PaBa2Na3O6 (space group C2/m, monoclinic) / ML-r2SCAN / energy of formation including the spin-orbit interaction -2.81 eV/atom
W2FeSrN4 (space group P2_1/m, monoclinic) / ML-r2SCAN / energy of formation including the spin-orbit interaction -0.63 eV/atom